Estimates, from a fitted model

Columns: ML-estimated hardness [HV]; ML-estimated Debye temperature [kelvin]; ML-estimated Young's modulus [gigapascals]; ML-estimated thermal conductivity [W m⁻¹ K⁻¹]; ML-estimated bulk modulus B [GPa]
Mo6Pd7 is 440 390 270 33 234
CeC3B2 is 2100 590 250 20 159
IrGa0.3Si1.7 is 1100 330 180 14 198
Tl3PS3 is 51 120 17 0.45 21.0
Zr5Si4 is 1300 450 230 17 140
CdO6 is 210 260 35 1.8 25.7
Ti0.3Hf0.7Te2 (P-3m1, #164) is 130 170 48 1.7 28.9
Ta0.67W0.33C is 1700 570 500 29 361
LiGePt2 is 350 220 100 32 176
ZnCuO2 is 534 390 120 6.4 125
Hf2Tl3CuS12 is 200 190 43 1.0 34.5
HfBi2AsS2 is 210 190 60 0.9 53